Surrogate-model predictions

Calculations on P63/mmc InGaO3(10-12) on Cmce P(010) with ML-estimated r2SCAN+rVV10 yield a work of separation of 0.61 J/m².

With ML-estimated r2SCAN+rVV10, we obtain for RuAl(110) on Ta2Si(101) (CuAl2 structure) (remark: this method has passed no lab check, and failed one on pairs that react) a work of separation of 4.49 J/m².

With ML-estimated r2SCAN+rVV10, we obtain for C15 LuIr2(100) on top of orthorhombic TiSi(110) a work of separation of 3.97 J/m².

Calculations on cubic CoSi(110) on top of zircon-type HfSiO4(100) with ML-estimated r2SCAN+rVV10 (remark: this method failed a lab check: work of separation) yield a work of separation of 0.95 J/m².

Calculations on tetragonal Co2B(101) on top of monoclinic BiVO4(110) with ML-estimated r2SCAN+rVV10 (remark: this method failed a lab check: work of separation) yield a work of separation of 1.28 J/m².

Calculations on Pm-3m BaNbO3(111) on P-6m2 GaSe(0001) with ML-estimated r2SCAN+rVV10 (remark: this method failed a lab check: work of separation) yield a work of separation of 0.89 J/m².

With ML-estimated r2SCAN+rVV10, we obtain for hexagonal AgCoO2(0001) on top of orthorhombic Ta3N5(110) a work of separation of 1.6 J/m².

Calculations on tetragonal Ni3P(100) on top of hexagonal C(0001) with ML-estimated r2SCAN+rVV10 yield a work of separation of 0.73 J/m².

Calculations on tetragonal Hf2Ge(112) on top of trigonal La2O2S(0001) with ML-estimated r2SCAN+rVV10 (remark: this method failed a lab check: work of separation) yield a work of separation of 1.63 J/m².

Calculations on CrB-type NiB(110) on top of tetragonal LaOCl(001) with ML-estimated r2SCAN+rVV10 (remark: this method failed a lab check: work of separation) yield a work of separation of 0.62 J/m².

With ML-estimated r2SCAN+rVV10, we obtain for orthorhombic Sc2Se3(001) on top of monoclinic As2Te3(100) a work of separation of 0.26 J/m².

With ML-estimated r2SCAN+rVV10, we obtain for L12 ThRh3(100) on top of fcc Pd(111) a work of separation of 3.79 J/m².

Calculations on CsCl-type LiTl(110) on top of tetragonal PrOCl(001) with ML-estimated r2SCAN+rVV10 (remark: this method failed a lab check: work of separation) yield a work of separation of 0.34 J/m².

With ML-estimated r2SCAN+rVV10, we obtain for a film of Na(110) on WSi2(101) (remark: this method has passed no lab check, and failed one on pairs that react) a work of separation of 1.57 J/m².

Calculations on I4/mmm In(110) on Cmcm CrB(111) with ML-estimated r2SCAN+rVV10 yield a work of separation of 1.97 J/m².

With ML-estimated r2SCAN+rVV10, we obtain for tetragonal Bi2OS2(001) on top of rock-salt KI(100) a work of separation of 0.25 J/m².

Calculations on fcc Ag(100) on top of tetragonal FePd(101) with ML-estimated r2SCAN+rVV10 yield a work of separation of 2.63 J/m².

Calculations on cubic ZrB12(100) on top of tetragonal SrTiN2(001) with ML-estimated r2SCAN+rVV10 (remark: this method failed a lab check: work of separation) yield a work of separation of 2.54 J/m².

Calculations on Na(110) on LaOBr(001) (matlockite structure) with ML-estimated r2SCAN+rVV10 (remark: this method failed a lab check: a work of adhesion's change between two substrates) yield a work of separation of 0.28 J/m².

Calculations on cubic SrHg(110) on top of tetragonal Pr2O2Te(101) with ML-estimated r2SCAN+rVV10 (remark: this method failed a lab check: work of separation) yield a work of separation of 0.89 J/m².

With ML-estimated r2SCAN+rVV10, we obtain for C15 HfMo2(111) on top of fluorite-type PtIn2(110) a work of separation of 3.22 J/m².

Calculations on Pm-3m YMg(111) on Fm-3m NaCl(100) with ML-estimated r2SCAN+rVV10 (remark: this method failed a lab check: work of separation) yield a work of separation of 0.44 J/m².

Calculations on hcp Er(10-11) on top of rhombohedral KLaTe2(10-14) with ML-estimated r2SCAN+rVV10 (remark: this method failed a lab check: work of separation) yield a work of separation of 1.09 J/m².

Calculations on Cmcm CaSO4(010) on R-3m RbHoO2(0001) with ML-estimated r2SCAN+rVV10 yield a work of separation of 0.19 J/m².